Surrogate-model predictions for known or invented materials (not calculations):

Q: What does ML-r2SCAN meta-GGA give for amorphous Pd75Si25 oxide (remark: a learned potential made the glass)?
A: The static dielectric constant ε0 is 12.2.

Q: What does ML-r2SCAN meta-GGA give for amorphous Hf77C23 oxide (remark: a learned potential made the glass)?
A: The static dielectric constant ε0 is 15.9.

Task: estimate the ML-r2SCAN meta-GGA result for amorphous Si75Al14Sr11 oxide (remark: a learned potential made the glass).
Answer: static dielectric constant ε0 5.32

Task: estimate the ML-r2SCAN meta-GGA result for amorphous Hf34Ta27Ni24Co15 oxide (remark: a learned potential made the glass).
Answer: static dielectric constant ε0 17.3

Task: estimate the ML-r2SCAN meta-GGA result for a-Si₀.₈Zn₀.₂O₁.₈ (remark: a learned potential made the glass).
Answer: static dielectric constant ε0 4.87

Q: What does ML-r2SCAN meta-GGA give for a-La₂O₃-HfO₂-Ta₂O₅ (27.2 mol% La₂O₃ and 19.9 mol% Ta₂O₅, balance HfO₂) (remark: a learned potential made the glass)?
A: The static dielectric constant ε0 is 21.0.

Task: estimate the ML-r2SCAN meta-GGA result for a-SiO₂-TiO₂-La₂O₃ (45.5 mol% TiO₂ and 5.8 mol% La₂O₃, balance SiO₂) (remark: a learned potential made the glass).
Answer: static dielectric constant ε0 12.1

Q: What does ML-r2SCAN meta-GGA give for amorphous N67Si33 oxynitride with 62% N (remark: a learned potential made the glass)?
A: The static dielectric constant ε0 is 5.95.

Q: What does ML-r2SCAN meta-GGA give for a-Si₀.₈₃Te₀.₁₅Nb₀.₀₂O₂.₀₁ (remark: a learned potential made the glass)?
A: The static dielectric constant ε0 is 5.07.

Task: estimate the ML-r2SCAN meta-GGA result for a-Si₀.₈₂Al₀.₁₅B₀.₀₃OxNy (N/(N+O) = 0.46) (remark: a learned potential made the glass).
Answer: static dielectric constant ε0 6.49

Q: What does ML-r2SCAN meta-GGA give for a-Ge₂₆S₆₃Te₁₁ (remark: a learned potential made the glass)?
A: The static dielectric constant ε0 is 7.06.

Q: What does ML-r2SCAN meta-GGA give for amorphous BaO/Na₂O/P₂O₅-doped SiO₂ (13.3 mol% BaO, 5.5 mol% Na₂O and 5 mol% P₂O₅) (remark: a learned potential made the glass)?
A: The static dielectric constant ε0 is 5.70.